These calculated values have been blurred a little, so none is exact.

The approximate DFT-r2SCAN number for the trap level E_t − E_v (-/0) of the Nb_Zr-Si_Zr complex in monoclinic ZrO2 (P2_1/c) is about 4.02 eV.
The table lists the approximate DFT-HSE06 trap level E_t − E_v (2-/0) for F on O's site next to Y on Hf's site in HfO2 (Pca21) as about 5.65 eV.
We report the approximate DFT-r2SCAN trap level E_t − E_v (3-/-) for the V_Ge-H_i complex in alpha-quartz GeO2 (remark: v_Ge–H_i(-3) may not be converged; v_Ge–H_i can rearrange into a lower defect) as 3.41 eV.
With approximate DFT-HSE06, the trap level E_t − E_v (0/+) for the Be_Si-O_i complex in 4H-SiC (P6_3mc) (remark: Be_Si–O_i can rearrange into a lower defect; at or just beyond a band edge in HSE06) is about 0.15 eV.
Based on approximate DFT-r2SCAN, the trap level E_t − E_v (2-/0) for the N_O-N_O complex in rhombohedral AlLaO3 is estimated at about 1.86 eV.
Modelling the As_C-As_C complex in diamond (C) (remark: As_C–As_C(0) has rearranged away from the named sites; the host may rearrange around As_C–As_C(0); As_C–As_C(0) may not be converged) with approximate DFT-HSE06, one finds that the trap level E_t − E_v (0/2+) is 2.6 eV.
With exchange and correlation described by approximate PBE0, the trap level E_t − E_v (+/2+) for the Sc_Zr-V_O complex in monoclinic ZrO2 is about 1.21 eV.
Estimated trap level E_t − E_v (2-/-) for the Nb_Zr-O_i complex in m-ZrO2 (approximate DFT-HSE06): about 4.2 eV.
The approximate DFT-HSE06 prediction for the trap level E_t − E_v (-/+) of the N_i-O_i complex in Si is about 1.08 eV.
Question: For the Ca_Al-Ca_Al complex in alpha-Al2O3 (remark: the host may rearrange around Ca_Al–Ca_Al(+2); the host may rearrange around Ca_Al–Ca_Al(+1)), what is the trap level E_t − E_v (+/2+) in approximate DFT-HSE06? Answer: 0.34 eV.
Within the approximate DFT-r2SCAN approximation, the trap level E_t − E_v (2-/-) for Ta on Mo's site next to a vacancy of Mo in 2H-MoS2 (P63/mmc) takes the value 0.4 eV.
This section concerns the N_Si-Zn_Si complex in Si (remark: at or just beyond a band edge in HSE06), whose trap level E_t − E_v (0/+) in approximate DFT-HSE06 is about 0.1 eV.
For reference, the approximate DFT-HSE06 trap level E_t − E_v (0/+) for the La_Hf-Li_i complex in m-HfO2 is 0.33 eV.
In the approximate DFT-HSE06 description of the N_O-Y_Ti complex in anatase (TiO2) (remark: N_O–Y_Ti(+6) may not be converged; N_O–Y_Ti(+4) has rearranged away from the named sites; N_O–Y_Ti(+4) may not be converged; the host may rearrange around N_O–Y_Ti(+4); the host may rearrange around N_O–Y_Ti(+6)), the trap level E_t − E_v (4+/6+) is 1.04 eV.
Evaluating the trap level E_t − E_v (3-/-) for the F_O-Ti_Hf complex in hafnon (HfSiO4) with approximate DFT-HSE06 gives 6.8 eV.
We report the approximate DFT-HSE06 trap level E_t − E_v (3-/0) for a V_In center in bixbyite In2O3 (Ia-3) as 1.72 eV.
Method: approximate PBE0; property: trap level E_t − E_v (4+/6+); structure: Li on Zn's site next to N on O's site in InGaZnO4 (P2/m, an ordered alloy) (remark: the host may rearrange around Li_Zn–N_O(+6); Li_Zn–N_O(+6) may not be converged; Li_Zn–N_O(+4) has rearranged away from the named sites; Li_Zn–N_O(+4) may not be converged); value: 0.44 eV.
